amorphous Ca48B25W27 | ML-DFT (r2SCAN) (remark: a learned potential made the glass) | formation energy per atom: 0.15 eV/atom
amorphous Si74Ca16Sc10 oxide | ML-r²SCAN+rVV10 (remark: a learned potential made the glass) | formation energy per atom: -3.11 eV/atom
melt-quenched amorphous Te0.73Pb0.27 | ML-r²SCAN+rVV10 (remark: a learned potential made the glass) | formation energy per atom: -0.08 eV/atom
amorphous As27Ge31Se42 | ML-r²SCAN+rVV10 (remark: a learned potential made the glass) | formation energy per atom: -0.07 eV/atom